Note: every value here is a machine-learned estimate of the named method's result; none was calculated or measured. Some random noise has been added.

With the ML-r2SCAN functional, the interface segregation energy for the Pt interstitial at the amorphous Dy2O3/SiGe(001) interface (remark: an idealized interface; a learned potential made the glass) works out to about -1.7 eV.
Q: What is the ML-r2SCAN best-site segregation energy for IrSi (MnP type) on SiGe(001) with a single Mo interstitial at the interface (remark: an idealized interface)? A: -1.62 eV.
Within ML-r2SCAN, the interfacial segregation energy (energy at the preferred interface site, taking the semiconductor interior as zero) for an interstitial Mo atom at the plane of contact between Au2Ga (relaxed from COD 1510410) and Ge(001) (remark: an idealized interface) comes to about -2.3 eV.
The ML-r2SCAN prediction for the segregation energy (best interface site versus semiconductor bulk, negative values favour pile-up) of the Li_i defect at the interface of Si(001) with an overlayer of CaGe (remark: an idealized interface) is -0.3 eV.
The entry for Sn occupying one Si site at an interface site in the ZrVSi (relaxed from COD 9008332)/Si(001) stack (remark: an idealized interface) records the ML-r2SCAN energy of segregation (dopant at the optimal interface site minus dopant in the semiconductor) as about 0.1 eV.
The ML-r2SCAN prediction for the segregation energy per dopant atom of Se on the Si sublattice placed at the Al-on-Si(110) interface (remark: an idealized interface) is -2.4 eV.
When the Ca5Ge3/Si(110) heterointerface hosting the C-on-Si substitution (remark: an idealized interface) is treated with ML-r2SCAN, the segregation energy is -0.7 eV.
Applied to the Te-on-Si substitution where Li meets SiGe(110) (remark: an idealized interface), ML-r2SCAN gives the best-site segregation energy (interface minus semiconductor interior) as about -2.7 eV.
If you need the dopant segregation energy for amorphous ErLaO3 on Si(001) with interstitial Pd at the interface (remark: an idealized interface; a learned potential made the glass), ML-r2SCAN gives about -0.1 eV.
Here the segregation energy per atom (most stable interface position minus a position inside the semiconductor) for the ZrGe2/Si(001) heterointerface hosting an extra Al atom between lattice sites (remark: an idealized interface) is given by ML-r2SCAN as -1.6 eV.
The segregation energy per dopant atom that ML-r2SCAN assigns to one B atom in place of a host Si atom where V2B3 (relaxed from COD 1510956) meets Si(001) (remark: an idealized interface) is about -1.5 eV.
Our ML-r2SCAN estimate of the interface segregation energy for substitutional Zn at an interface site in the CaGe2 (CaSi2 type)/Si(111) stack (remark: an idealized interface) is about -0.47 eV.
In this work, the bulk-to-interface segregation energy for the TiAl2/Si(110) heterointerface hosting Nb at an interstitial site (remark: an idealized interface) at the ML-r2SCAN level is -1.7 eV.
